Estimates for ideal, clean interfaces

| Crystal | Theory | Remark | Work of separation [J m-2] |
|---|---|---|---|
| LaPt2(110) covered by YP(100) | ML-estimated r2SCAN+rVV10 | - | 2.13 |
| Mo(111) covered by Pd(110) | ML-estimated r2SCAN+rVV10 | - | 5.17 |
| hexagonal NbN(10-10) covered by YB4(100) | ML-estimated r2SCAN+rVV10 | - | 2.1 |
| CdGeAs2(101) covered by Mo3B2(100) | ML-estimated r2SCAN+rVV10 | this method failed a lab check: work of separation | 2.88 |
| P63/mmc C(0001) on P63/mmc NiSb(0001) | ML-estimated r2SCAN+rVV10 | - | 1.21 |
| P-6m2 WN(10-10) on R-3m NaScO2(10-11) | ML-estimated r2SCAN+rVV10 | this method failed a lab check: work of separation | 0.5 |
| CsCl(110) covered by Pt5Se4(001) | ML-estimated r2SCAN+rVV10 | this method failed a lab check: work of separation | 0.39 |
| P6/mmm MgB2(10-10) on P63/mmc WS2(0001) | ML-estimated r2SCAN+rVV10 | this method failed a lab check: work of separation | 0.77 |
| MgRh2O4(100) covered by Na(100) | ML-estimated r2SCAN+rVV10 | this method failed a lab check: work of separation | 3.06 |
| Ta3AlC2(0001) covered by HfB2(0001) | ML-estimated r2SCAN+rVV10 | - | 7.79 |
| TiTc(110) covered by Hf5Si3(10-10) | ML-estimated r2SCAN+rVV10 | - | 5.1 |
| Sr2NBr(0001) covered by SrAgP(0001) | ML-estimated r2SCAN+rVV10 | - | 0.46 |